Estimated by a model fitted to DFT

| Formula | Functional | Remark | Work of separation [J/m²] |
|---|---|---|---|
| SrSiO3(11-1) [C2/c] with a Ta6S(100) [C2/c] overlayer | surrogate r2SCAN+rVV10 | this method failed a lab check: work of separation | 1 |
| K2PtS2(001) [Immm] with a Ta2Se(001) [P4/nmm] overlayer | surrogate r2SCAN+rVV10 | this method failed a lab check: work of separation | 0.3 |
| ZnCl2(100) [Pna21] with a Sc3InN(100) [Pm-3m] overlayer | surrogate r2SCAN+rVV10 | this method failed a lab check: work of separation | 1.5 |
| LaLuO3(100) [Pnma] with a FeCo(110) [Pm-3m] overlayer | surrogate r2SCAN+rVV10 | this method failed a lab check: work of separation | 1.7 |
| La2O3(01-11) [P-3m1] with a ZrGe(001) [Pnma] overlayer | surrogate r2SCAN+rVV10 | this method failed a lab check: work of separation | 1.7 |
| P21/m ZrTe3(001) on Pbam PbZrO3(001) | surrogate r2SCAN+rVV10 | this method failed a lab check: work of separation | 0.5 |
| Pm-3m RuAl(100) on Fm-3m HfO2(110) | surrogate r2SCAN+rVV10 | this method failed a lab check: work of separation | 2.1 |
| BaI2(100) [Pnma] with a Rb2O(100) [Fm-3m] overlayer | surrogate r2SCAN+rVV10 | - | 0.3 |
| NbSe3(10-1) [P21/m] with a Fe(111) [Im-3m] overlayer | surrogate r2SCAN+rVV10 | - | 1.7 |
| Pbam Ru5Si3(100) on P-421c Pd4Se(100) | surrogate r2SCAN+rVV10 | - | 4 |
| YRh2(110) [Fd-3m] with a TaNi2(112) [I4/mmm] overlayer | surrogate r2SCAN+rVV10 | - | 4.4 |
| CaS(100) [Fm-3m] with a Ti5Te4(110) [I4/m] overlayer | surrogate r2SCAN+rVV10 | this method failed a lab check: work of separation | 0.4 |